Estimates for ideal, clean interfaces

compound  method  remark  work per unit area to separate the interface into two free surfaces [J/m^2]
hexagonal Be (0001) deposited on tetragonal W2B (101)  ML-estimated r²SCAN+rVV10  -  4.56
TaN (10-11) [P-6m2] deposited on spinel MgSc2S4 (110)  ML-estimated r²SCAN+rVV10  this method failed a lab check: work of separation  1.86
P21/c SrNb2O6(011) on P21/c Ba2Bi2O5(100)  ML-estimated r²SCAN+rVV10  -  0.77
P63/mmc Ti2GaC(0001) on P42/nmc ZrO2(100)  ML-estimated r²SCAN+rVV10  this method failed a lab check: work of separation  2.57
hexagonal Sc2O2S (0001) deposited on InSe (0001) [P63/mmc]  ML-estimated r²SCAN+rVV10  -  0.23
I4/m XeIF7(001) on F-43m BP(100)  ML-estimated r²SCAN+rVV10  -  1.4
defect chalcopyrite ZnIn2Se4 (100) deposited on tetragonal K2MgH4 (001)  ML-estimated r²SCAN+rVV10  -  0.2
TaN (10-11) [P-6m2] deposited on hexagonal Ti2InN (0001)  ML-estimated r²SCAN+rVV10  -  4.54
P63/mmc Nb4AlC3(0001) on Pnma Pd3B(001)  ML-estimated r²SCAN+rVV10  -  4.06
Fm-3m Rb2Te(111) on Fm-3m LiI(110)  ML-estimated r²SCAN+rVV10  -  0.22
hexagonal LaZn5 (0001) deposited on perovskite GdScO3 (110)  ML-estimated r²SCAN+rVV10  this method failed a lab check: work of separation  1.54
tetragonal TiH2 (112) deposited on tetragonal PdHg (110)  ML-estimated r²SCAN+rVV10  -  1.85
bcc Mo (110) deposited on monoclinic TaS3 (10-2)  ML-estimated r²SCAN+rVV10  -  2.51
tetragonal NbP (001) deposited on tetragonal BaNb4O6 (001)  ML-estimated r²SCAN+rVV10  -  2.33
P21/c La2SiO5(100) on R-3m NaLuS2(0001)  ML-estimated r²SCAN+rVV10  -  0.94
pyrite-type PdAs2 (100) deposited on tetragonal CuInSe2 (110)  ML-estimated r²SCAN+rVV10  this method failed a lab check: work of separation  0.87